Within ML-r2SCAN+rVV10, melt-quenched amorphous In0.68Ge0.32 (remark: a learned potential made the glass) is found to have an E-modulus of 44.7 GPa.
Within ML-r2SCAN+rVV10, amorphous Hf75Si25 oxide (remark: a learned potential made the glass) is found to have an E-modulus of 124 GPa.
Within ML-r2SCAN+rVV10, glassy P0.04Te0.32Se0.64 (remark: a learned potential made the glass) is found to have an E-modulus of 15.0 GPa.
Within ML-r2SCAN, amorphous Al59B18Zr12Si11 (remark: a learned potential made the glass; the modulus is about 15% above a fully relaxed glass's) is found to have an E-modulus of 119 GPa.
glassy Al0.71Mg0.29O1.355 was studied in ML-r2SCAN+rVV10 (remark: a learned potential made the glass), where its E-modulus equals 142 GPa.
Within ML-r2SCAN, melt-quenched amorphous Zr0.68Nb0.32 (remark: a learned potential made the glass; the modulus is about 15% above a fully relaxed glass's) is found to have an E-modulus of 68 GPa.
glassy HfAlYOxNy (Hf:Al:Y = 65:20:15, O:N = 78:22) was studied in ML-r2SCAN+rVV10 (remark: a learned potential made the glass), where its E-modulus equals 149 GPa.
Within ML-r2SCAN+rVV10, glassy Zr0.79Bi0.15Al0.06O1.895 (remark: a learned potential made the glass) is found to have an E-modulus of 122 GPa.
glassy Hf0.83Ti0.09W0.08O2.08 was studied in ML-r2SCAN+rVV10 (remark: a learned potential made the glass), where its E-modulus equals 131 GPa.
Within ML-r2SCAN+rVV10, glassy Bi0.65Zr0.35O1.675 (remark: a learned potential made the glass) is found to have an E-modulus of 63 GPa.
Within ML-r2SCAN+rVV10, amorphous Ti50Ca45C5 oxide (remark: a learned potential made the glass) is found to have an E-modulus of 89 GPa.
glassy Si0.13As0.37Sb0.13Se0.37 was studied in ML-r2SCAN+rVV10 (remark: a learned potential made the glass), where its E-modulus equals 19.3 GPa.
Within ML-r2SCAN+rVV10, glassy Si–N–H (46 at.% Si, 3 at.% N and 51 at.% H, density 1.900 g/cm³) (remark: a learned potential made the glass) is found to have an E-modulus of 55 GPa.
Within ML-r2SCAN, amorphous Ni53Si47 (remark: a learned potential made the glass; the modulus is about 15% above a fully relaxed glass's) is found to have an E-modulus of 153 GPa.
Within ML-r2SCAN+rVV10, glassy Hf0.27Nb0.26Sn0.26Zn0.21O1.92 (remark: a learned potential made the glass) is found to have an E-modulus of 112 GPa.
Within ML-r2SCAN+rVV10, glassy Ba0.56Zr0.29Si0.15O1.44 (remark: a learned potential made the glass) is found to have an E-modulus of 56 GPa.
amorphous Ni94P6 oxide was studied in ML-r2SCAN+rVV10 (remark: a learned potential made the glass), where its E-modulus equals 101 GPa.
glassy Mo0.23Ge0.77 (density 2.176 g/cm³) was studied in ML-r2SCAN+rVV10 (remark: a learned potential made the glass), where its E-modulus equals 99 GPa.
Within ML-r2SCAN+rVV10, amorphous Al52Si40Y8 oxide (remark: a learned potential made the glass) is found to have an E-modulus of 102 GPa.
a-SnO₂-In₂O₃-ZrO₂-GeO₂ (32.1 mol% ZrO₂, 19 mol% In₂O₃ and 7.1 mol% GeO₂, balance SnO₂) was studied in ML-r2SCAN+rVV10 (remark: a learned potential made the glass), where its E-modulus equals 119 GPa.
amorphous Cr76Y20N4 was studied in ML-r2SCAN (remark: a learned potential made the glass; the modulus is about 15% above a fully relaxed glass's), where its E-modulus equals 73 GPa.
Within ML-r2SCAN+rVV10, glassy SrYGaOxNy (Sr:Y:Ga = 51:36:13, O:N = 93:7) (remark: a learned potential made the glass) is found to have an E-modulus of 73 GPa.
Within ML-r2SCAN+rVV10, glassy Ga0.24Ge0.34Te0.42 (remark: a learned potential made the glass) is found to have an E-modulus of 39.1 GPa.
Within ML-r2SCAN+rVV10, amorphous Ga47Te43S10 (remark: a learned potential made the glass) is found to have an E-modulus of 38.0 GPa.
glassy Ge0.29Sb0.11Te0.28Se0.32 was studied in ML-r2SCAN+rVV10 (remark: a learned potential made the glass), where its E-modulus equals 21.2 GPa.
Within ML-r2SCAN+rVV10, glassy Ag0.07Sb0.45P0.25Te0.23 (remark: a learned potential made the glass) is found to have an E-modulus of 31.3 GPa.
melt-quenched amorphous Fe0.54Ta0.27Si0.19 was studied in ML-r2SCAN (remark: a learned potential made the glass; the modulus is about 15% above a fully relaxed glass's), where its E-modulus equals 167 GPa.
Within ML-r2SCAN+rVV10, glassy Ge0.38Te0.44S0.18 (remark: a learned potential made the glass) is found to have an E-modulus of 23.6 GPa.
Within ML-r2SCAN+rVV10, glassy HfZrOxNy (Hf:Zr = 56:44, O:N = 21:79) (remark: a learned potential made the glass) is found to have an E-modulus of 162 GPa.
glassy TaScOxNy (Ta:Sc = 76:24, O:N = 50:50) was studied in ML-r2SCAN+rVV10 (remark: a learned potential made the glass), where its E-modulus equals 142 GPa.
Within ML-r2SCAN, melt-quenched amorphous Ta0.36Ni0.28Hf0.23Ti0.13 (remark: a learned potential made the glass; the modulus is about 15% above a fully relaxed glass's) is found to have an E-modulus of 111 GPa.
amorphous Si59Mo41 oxynitride with 26% N was studied in ML-r2SCAN+rVV10 (remark: a learned potential made the glass), where its E-modulus equals 93 GPa.